Estimated by a model fitted to DFT

1. zircon (ZrSiO4), Ga_Si–Cd_Zr pair: ML-predicted HSE06 pairing energy (energy released on pairing) for neutral pair from neutral constituents 0.49 eV
2. zinc-blende GaAs [F-43m], Sn on Ga's site next to Ta on Ga's site: ML-HSE06 pairing energy (energy released on pairing) for Sn_Ga^{1+} + Ta_Ga^{1+} -> (Sn_Ga–Ta_Ga)^{2+} -0.23 eV
3. tetragonal hafnium orthosilicate [I4_1/amd, no. 141], Co_i migration, zircon-type, q = +2: ML-r2SCAN migration barrier 0.54 eV
4. β-gallium(III) oxide [C2/m, no. 12], H_i–Cu_i pair: ML-HSE06 pairing energy (energy released on pairing) for neutral pair from neutral constituents 1.01 eV